Surrogate-model predictions

Within surrogate HSE06, a Cu atom at an interstitial site beside substitutional F on the O sublattice in monoclinic HfO2 (remark: shallow levels aren't counted) is found to have a transition level below conduction band (+2/0) of 1.2 eV.
Ag occupying one Ga site with Ca at a site normally held by Ga as its nearest neighbour in monoclinic Ga2O3 was studied in ML-predicted HSE06 (remark: shallow levels aren't counted), where its (0/-1) level measured from the valence band maximum equals 1.08 eV.
Within ML-estimated HSE06, Be on Sn's site next to Mg on Sn's site in rutile SnO2 is found to have a complex binding energy with E_F at mid-gap of 0.79 eV.
Within ML-predicted HSE06, Sc on Hf's site next to interstitial Cu in Hf0.5Zr0.5O2 in hafnia's polar orthorhombic form, with Hf and Zr in alternate (001) planes is found to have a binding energy (positive if they attract) (Sc_Hf(-1) + Cu_i(+1) → Sc_Hf–Cu_i(0)) of 0.43 eV.
A complex of As in place of one Sc atom and Mn in place of one Sc atom in cubic Sc2O3 [Ia-3] was studied in surrogate HSE06, where its fixed-charge binding energy for As_Sc(-2) + Mn_Sc(-1) → As_Sc–Mn_Sc(-3) equals 0.08 eV.
Within surrogate HSE06, a complex of Mg substituting for Sr and substitutional P on the Sr sublattice in tetragonal SrTiO3 [I4/mcm] is found to have a binding energy (positive if they attract) (Mg_Sr(0) + P_Sr(-1) → Mg_Sr–P_Sr(-1)) of 0.14 eV.
Within ML-predicted r2SCAN, Pd_int in charge state 0 in CaF2 (fluorite-type) is found to have a diffusion barrier of 0.72 eV.
A complex of a lithium atom occupying a beryllium site and nitrogen at an oxygen site in wurtzite BeO [P63mc] was studied in ML-estimated HSE06 (remark: shallow levels aren't counted), where its (0/-1) level measured from the valence band maximum equals 2.52 eV.
The In_La-Ti_La pair in rhombohedral LaAlO3 was studied in estimated HSE06, where its binding energy associated with In_La(0) + Ti_La(-1) → In_La–Ti_La(-1) equals 0.09 eV.
Te in place of one C atom beside N at a C site in diamond was studied in ML-predicted HSE06, where its binding energy of the complex formed via N_C(+1) + Te_C(0) → N_C–Te_C(+1) equals 3.15 eV.
Within ML-estimated HSE06, As on N's site next to Cu on Ga's site in wurtzite GaN [P63mc] (remark: shallow levels aren't counted) is found to have a charge transition level (-1/-2) below the conduction band minimum of 0.93 eV.
Bi on interstitial sites in charge state 0 in SiO2 (α-quartz) was studied in ML-predicted r2SCAN, where its rate-limiting migration barrier equals 0.66 eV.
Within estimated HSE06, boron at a carbon site next to a Mg_Si substitution in 4H-SiC [P63mc] is found to have a binding energy of the -1 complex of 1.14 eV.
Within estimated HSE06, Ge on Si's site next to Pd on Si's site in silicon (remark: shallow levels aren't counted) is found to have a ε(+2/+1) referenced to the valence band edge of 0.02 eV.
K_Ti–V_Ti pair in Ti (hcp) was studied in ML-r2SCAN, where its kinetic barrier to long-range diffusion equals 1.17 eV.
The Sb_Si-Ni_i complex in hafnon (HfSiO4) was studied in ML-predicted HSE06, where its binding energy (Fermi level at mid-gap) equals 0.62 eV.
Within ML-predicted HSE06, substitutional Te on the Ge site paired with N substituting for Ge at nearest-neighbour distance in diamond-cubic Ge [Fd-3m] is found to have a binding energy (positive if they attract) (between neutral defects) of 2.14 eV.
Within surrogate HSE06, the Ca_Si-Ge_Si pair in β-Si3N4 is found to have a complex binding energy, Ca_Si(+1) + Ge_Si(0) → Ca_Si–Ge_Si(+1) of 0.21 eV.
Substitutional Be on the Zn site adjacent to the Zn vacancy in zinc-blende ZnSe [F-43m] was studied in ML-predicted HSE06, where its fixed-charge binding energy for Be_Zn(0) + v_Zn(+1) → Be_Zn–v_Zn(+1) equals 0.17 eV.
Within ML-estimated HSE06, the C interstitial with charge +4 in GeO2 [P42/mnm] (rutile) is found to have a migration barrier of 1.47 eV.
Within estimated HSE06, N occupying one As site adjacent to C substituting for As in CuAu-I ordered InGaAs2 [P-4m2] (an ordered alloy) is found to have a binding energy (positive if they attract) (C_As(-1) + N_As(0) → C_As–N_As(-1)) of -0.19 eV.
Substitutional F on the O sublattice paired with S replacing an O atom in rock-salt MgO was studied in estimated HSE06 (remark: shallow levels aren't counted), where its +3/+1 thermodynamic level (from VBM) equals 0.24 eV.
Cl occupying one S site in the first coordination shell of the Si_Mo substitutional defect in bulk 2H-MoS2 was studied in ML-HSE06 (remark: shallow levels aren't counted), where its transition level above valence band (0/-1) equals 0.26 eV.
Within surrogate HSE06, Fe on Zr's site next to W on Zr's site in monoclinic ZrO2 [P21/c] is found to have a binding energy (positive if they attract) (between neutral defects) of 2.84 eV.